Estimated by a model fitted to DFT

c-silicon, pair made of a Cl interstitial defect and a vanadium interstitial defect
functional: ML-predicted HSE06
binding energy (positive if they attract) (Cl_i(+1) + vanadium_i(+1) → Cl_i–vanadium_i(+2)): 0.53 eV

4H-SiC, extra Be atom between lattice sites and the O_i defect side by side
functional: ML-predicted HSE06
neutral complex dissociation energy: 2.09 eV

polar orthorhombic HfO2, W atom occupying a Hf site paired with interstitial Mn
functional: ML-HSE06
association energy for W_Hf(-3) + Mn_i(-1) → W_Hf–Mn_i(-4): 0.81 eV

α-Al2O3, complex of magnesium substituting for aluminum and an extra, interstitial fluorine atom
functional: ML-estimated HSE06
pair binding energy (Mg_Al(-1) + F_i(0) → Mg_Al–F_i(-1)): 0.5 eV